Machine-learning estimates, not calculations

## zinc-blende AlAs, beryllium-tin pair (Be_Al–Sn_Al)
estimated HSE06 results
association energy (energy cost of separating the pair) for (Be_Al-Sn_Al)^× from Be_Al′ + Sn_Al^•: 0.39 eV

## diamond-cubic Ge, selenium-fluorine pair (Se_Ge–F_i)
ML-predicted HSE06 results
association energy (energy cost of separating the pair) for (Se_Ge-F_i)^• from Se_Ge^•• + F_i′: 0.86 eV

## zinc-blende ZnS, zirconium-nitrogen pair (Zr_Zn–N_i)
ML-predicted HSE06 results
association energy (energy cost of separating the pair) for (Zr_Zn-N_i)^• from Zr_Zn^•• + N_i′: 1.73 eV

## C (space group Fd-3m), Be on C's site next to interstitial N
estimated HSE06 results
association energy (energy cost of separating the pair) for (Be_C-N_i)^•• from Be_C^• + N_i^•: 5.42 eV

## rutile SnO2, beryllium-carbon pair (Be_i–C_i)
surrogate HSE06 results
association energy (energy cost of separating the pair) for (Be_i-C_i)^•• from Be_i^•• + C_i^×: 0.99 eV

## monoclinic ZrO2 (space group P21/c), In on Zr's site next to Ta on Zr's site
ML-estimated HSE06 results
association energy (energy cost of separating the pair) for (In_Zr-Ta_Zr)^× from In_Zr′ + Ta_Zr^•: 0.28 eV

## Si2N2O (space group Cmc21, orthorhombic), niobium-lithium pair (Nb_Si–Li_i)
ML-estimated HSE06 results
association energy (energy cost of separating the pair) for (Nb_Si-Li_i)^• from Nb_Si^× + Li_i^•: 0.35 eV

## tungstenite (WS2) (space group P63/mmc, hexagonal), defect pair of carbon at the sulfur position and vanadium in an interstitial position
ML-HSE06 results
association energy (energy cost of separating the pair) for (C_S-vanadium_i)^× from C_S′ + vanadium_i^•: 2.32 eV

## h-BN (space group P63/mmc), Ag on B's site next to Zr on B's site
estimated HSE06 results
association energy (energy cost of separating the pair) for Fermi energy at the conduction band edge: -0.05 eV

## α-SnO (space group P4/nmm), F on O's site next to interstitial Na
ML-predicted HSE06 results
association energy (energy cost of separating the pair) for (F_O-Na_i)^•• from F_O^• + Na_i^•: -0.17 eV

## 2H-WSe2 (space group P63/mmc), Re on W's site next to Re on W's site
ML-HSE06 results
association energy (energy cost of separating the pair) for Fermi energy at mid-gap: -0.24 eV

## CuAu-I ordered In0.5Ga0.5As (space group P-4m2, tetragonal), niobium-tantalum pair (Nb_Ga–Ta_Ga), ordered alloy phase
surrogate HSE06 results
association energy (energy cost of separating the pair) for Fermi energy at the conduction band edge: 0.26 eV

## ordered Hf0.5Zr0.5O2 (space group Pc, monoclinic), phosphorus-tantalum pair (P_Zr–Ta_Hf), ordered alloy phase
ML-estimated HSE06 results
association energy (energy cost of separating the pair) for neutral defects: 1.1 eV

## wurtzite GaN (space group P63mc), Si on Ga's site next to Y on Ga's site
estimated HSE06 results
association energy (energy cost of separating the pair) for neutral defects: 0.14 eV

## beta-Ga2O3 (space group C2/m, monoclinic), defect pair of beryllium in an interstitial position and vanadium in an interstitial position
ML-estimated HSE06 results
association energy (energy cost of separating the pair) for (Be_i-vanadium_i)^•• from Be_i^•• + vanadium_i^×: 0.36 eV

## InGaZnO4 (space group P2/m, monoclinic), aluminum-lutetium pair (Al_Zn–Lu_In), ordered alloy phase
ML-predicted HSE06 results
association energy (energy cost of separating the pair) for neutral defects: 0.04 eV